Estimated by a model fitted to DFT

compound & method & remark & work of separation [J/m²] \\
\hline
Hf(0001)/CoSn2(101) junction & estimated r²SCAN+rVV10 & - & 3.05 \\
ScS(100)/RbAlF4(001) junction & estimated r²SCAN+rVV10 & this method failed a lab check: work of separation & 0.11 \\